Output of a DFT surrogate for materials that may not exist

With ML-DFT-r2SCAN, we obtain for As2 Fe1 La2 O2 Zn1 (space group #115) (T/K = 300) an ω at 50% κ_ph accumulation of 60 cm⁻¹. Calculations on the ytterbium cobalt tungsten oxide YbCoW2O8 (space group #13) (T/K = 300) with ML-DFT-r2SCAN yield an ω at 50% κ_ph accumulation of 54 cm⁻¹. With ML-DFT-r2SCAN, we obtain for As2 Nb2 O11 Sr1 (space group #15) (T/K = 300) an ω at 50% κ_ph accumulation of 57 cm⁻¹. Calculations on the silver chromium scandium oxide Ag2CrScO4 (space group #10) (T/K = 300) with ML-r2SCAN+U yield an ω at 50% κ_ph accumulation of 99 cm⁻¹. Calculations on Ac1 Al5 B4 O15 (space group #155) (T/K = 300) with ML-DFT-r2SCAN yield an ω at 50% κ_ph accumulation of 94 cm⁻¹. Calculations on Gd2CO4F2 (space group Pnma) (at 300 K) with ML-DFT-r2SCAN yield an ω at 50% κ_ph accumulation of 54 cm⁻¹. Calculations on CaTeP2 (space group P-1) (at 300 K) with ML-DFT-r2SCAN yield an ω at 50% κ_ph accumulation of 39 cm⁻¹. With ML-DFT-r2SCAN, we obtain for the thallium arsenide TlAs5 (space group #26) (T/K = 300) an ω at 50% κ_ph accumulation of 58 cm⁻¹. With ML-DFT-r2SCAN, we obtain for Nb1 Ni12 P7 Se32 (space group #146) (T/K = 300) an ω at 50% κ_ph accumulation of 32 cm⁻¹. With ML-DFT-r2SCAN, we obtain for Ag2 Mg1 Se4 Si1 (space group #31) (T/K = 300) an ω at 50% κ_ph accumulation of 24 cm⁻¹. Calculations on Bi1 Cu2 Fe1 S10 Sn3 (space group #2) (T/K = 300) with ML-r2SCAN+rVV10 yield an ω at 50% κ_ph accumulation of 30 cm⁻¹. Calculations on Br1 F1 O1 Pb2 (space group #12) (T/K = 300) with ML-DFT-r2SCAN yield an ω at 50% κ_ph accumulation of 29 cm⁻¹. Calculations on Sn3BCAsCl2 (space group Pnma) (at 300 K) with ML-DFT-r2SCAN yield an ω at 50% κ_ph accumulation of 34 cm⁻¹. Calculations on TlPbPS4 (space group Pnma) (at 300 K) with ML-r2SCAN+rVV10 yield an ω at 50% κ_ph accumulation of 24 cm⁻¹. Calculations on calcium bromide (CaBr2) (space group #58) (T/K = 300) with ML-r2SCAN+rVV10 yield an ω at 50% κ_ph accumulation of 50 cm⁻¹. Calculations on the barium aluminum chromium oxide BaAlCr2O8 (space group #1) (T/K = 300) with ML-DFT-r2SCAN yield an ω at 50% κ_ph accumulation of 57 cm⁻¹. Calculations on potassium metagermanate (K2GeO3) (space group #63) (T/K = 300) with ML-DFT-r2SCAN yield an ω at 50% κ_ph accumulation of 87 cm⁻¹. With ML-r2SCAN+rVV10, we obtain for Hf1 S3 Te1 (space group #148) (T/K = 300) an ω at 50% κ_ph accumulation of 33 cm⁻¹. With ML-r2SCAN+rVV10, we obtain for Ga1 Sb1 Si2 (space group #111) (T/K = 300) an ω at 50% κ_ph accumulation of 60 cm⁻¹. Calculations on Cd2 La1 S4 Sb1 Te1 (space group #160) (T/K = 300) with ML-r2SCAN+rVV10 yield an ω at 50% κ_ph accumulation of 32 cm⁻¹. With ML-r2SCAN+U, we obtain for AgGaAlF6 (space group P312) (at 300 K) an ω at 50% κ_ph accumulation of 53 cm⁻¹. Calculations on Ca1 Ga1 O1 P1 (space group #186) (T/K = 300) with ML-DFT-r2SCAN yield an ω at 50% κ_ph accumulation of 81 cm⁻¹. With ML-r2SCAN+U, we obtain for ordered Sr0.5Ca1.5NbCoO6 (space group #225) (T/K = 300) an ω at 50% κ_ph accumulation of 123 cm⁻¹. With ML-DFT-r2SCAN, we obtain for holmium sesquiselenide (Ho2Se3) (space group #62) (T/K = 300) an ω at 50% κ_ph accumulation of 48 cm⁻¹. Calculations on the tin vanadium oxide SnV2O6 (space group #12) (T/K = 300) with ML-DFT-r2SCAN yield an ω at 50% κ_ph accumulation of 81 cm⁻¹. Calculations on strontium hydroxide bromide (Sr(OH)Br) (space group #12) (T/K = 300) with ML-DFT-r2SCAN yield an ω at 50% κ_ph accumulation of 44 cm⁻¹. Calculations on the manganese calcium oxide MnCa3O8 (space group #8) (T/K = 300) with ML-r2SCAN+U yield an ω at 50% κ_ph accumulation of 70 cm⁻¹. With ML-r2SCAN+rVV10, we obtain for ordered Mg0.5Cd0.5Te0.5S0.5 (space group #139) (T/K = 300) an ω at 50% κ_ph accumulation of 37 cm⁻¹. Calculations on the thallium manganese fluoride Tl2MnF4 (space group #139) (T/K = 300) with ML-r2SCAN+U yield an ω at 50% κ_ph accumulation of 41 cm⁻¹. With ML-DFT-r2SCAN, we obtain for the sodium lithium scandium fluoride NaLiScF5 (space group #15) (T/K = 300) an ω at 50% κ_ph accumulation of 66 cm⁻¹. Calculations on ZnAl2Te2Se2 (space group C2) (at 300 K) with ML-r2SCAN+rVV10 yield an ω at 50% κ_ph accumulation of 39 cm⁻¹. With ML-DFT-r2SCAN, we obtain for Cd8 O1 Se1 Te6 (space group #121) (T/K = 300) an ω at 50% κ_ph accumulation of 21 cm⁻¹.